Pd2AuAl2 in P4/mbm, tetragonal by ML-DFT (r2SCAN) → ε″ (interband, 1 eV) 21
BiSb3Se6 in P2_1/m, monoclinic by ML-r2SCAN+rVV10 → first-order pressure coefficient of the electronic gap 20 meV/GPa
NaMnVO4 in Pnma, orthorhombic by ML-hybrid DFT (HSE06) → normal-incidence reflectance below the band gap 0.10
Zr6Al2N in Fm-3m, cubic, (111) surface plane by ML-DFT (r2SCAN) → direction-averaged surface stress (tensile positive) 1.0 N/m
Li2LaTeRu2BrF10 in Cc by ML-DFT (r2SCAN) → predicted smallest direct band-gap energy E_g,dir 1.0 eV
Sr4PbO6 in P21212 by ML-r2SCAN + SOC → spin-splitting parameter α of the valence band 0.079 eV Å
film of SiC (110) (F-43m) on cubic Ca (100) by ML-r2SCAN+rVV10 → shortest interfacial contact distance 2.4 Å
CdNdCuS3 in Pnma, orthorhombic by ML-r2SCAN shifted to the HSE06 gap → Δn (long-wavelength limit) 0.08